Estimates, from a fitted model

Columns: ML-estimated bulk modulus K [gigapascals]; ML-estimated Debye temperature [K]
EuMoO4 is 90 349
iridium monoboride is 280 310
Ga2Ni2S5 is 50 279
magnesium arsenate is 80 516
EuBi12Ru4 is 72 156
AgBTe2 is 55 193
hexagonal AlMn3Sb (P63/mmc) is 75 320
tetragonal CdClF (P4/nmm) is 52 245
Zr0.92Sr0.08 is 77 255
CAs2 is 36 291
ScPb is 64 225
Li4Nd7Al3Si12 is 77 410
Sr3Ce3Ti2O13 is 130 450
SrZn(SiO3)2 is 100 512
Rb2Cr(CO3)2 is 47 360
Fe3P0.6S0.4 is 150 373
Sr2VCoO6 is 140 449
AsNO is 39 344
Ga(IS3)3 is 14 159
ZrSe2O8 is 63 379
Ti(TeS4)2 is 19 207
As2H16N4O7 is 20 339
La2GdMn2 is 38 166
Mg0.79Fe0.21O is 160 783
ScInGa is 79 284
NdHg2HO3 is 62 201
MnCrO3 is 200 609
CeCd2Pd2 is 80 184
Nb0.25Sc0.75 is 68 312
CeIn7Sn2 is 51 160
MnAlV is 130 550
Y0.98Sn0.02 is 42 242